Estimated by a model fitted to DFT

{"compound": "manganese arsenide (10-10)/β-Co (100)", "method": "ML-estimated r2SCAN+rVV10", "W_sep [J m-2]": 2.8}
{"compound": "dimolybdenum nitride (001)/ZrRu (100)", "method": "ML-estimated r2SCAN+rVV10", "W_sep [J m-2]": 4.1}